## Co (10-10) contact to ML PtS2
ML-r2SCAN+rVV10 results
rigid work of separation: 2.1 J/m^2

## Rh (100) contact to ML InSe
ML-r2SCAN+rVV10 results
rigid work of separation: 1.9 J/m^2

## Au (100) contact to ML WSSe (S side down)
ML-r2SCAN+rVV10 results
rigid work of separation: 0.7 J/m^2

## Tl (0001) contact to ML ZrS2
ML-r2SCAN+rVV10 results
rigid work of separation: 0.6 J/m^2

## Pt (111) contact to ML ZrNCl
ML-r2SCAN+rVV10 results
rigid work of separation: 0.4 J/m^2

## Hf (10-10) contact to ML SnS
ML-r2SCAN+rVV10 results
rigid work of separation: 4.7 J/m^2

## monolayer WSSe (Se side down) on Au(100)
ML-r2SCAN+rVV10 results
rigid work of separation: 0.7 J/m^2

## monolayer BiOCl on Au(110)
ML-r2SCAN+rVV10 results
rigid work of separation: 0.4 J/m^2

## Os (0001) contact to ML PdS2
ML-r2SCAN+rVV10 results
rigid work of separation: 2.8 J/m^2

## Bi (0001) contact to ML h-BN
ML-r2SCAN+rVV10 results
rigid work of separation: 0.2 J/m^2

## NiSi2 (111) contact to ML SnSe
ML-r2SCAN+rVV10 results
rigid work of separation: 1.0 J/m^2

## Pb (111) contact to ML α-In2Se3 (octahedral In down)
ML-r2SCAN+rVV10 results
rigid work of separation: 0.5 J/m^2

## TiS2 contact to ML ZrNCl
ML-r2SCAN+rVV10 results
rigid work of separation: 0.2 J/m^2

## Re (0001) contact to ML GaSe
ML-r2SCAN+rVV10 results
rigid work of separation: 1.0 J/m^2

## VSe2 contact to ML α-In2Se3 (octahedral In down)
ML-r2SCAN+rVV10 results
rigid work of separation: 0.2 J/m^2

## monolayer Bi2Te3 on Pb(111)
ML-r2SCAN+rVV10 results
rigid work of separation: 0.4 J/m^2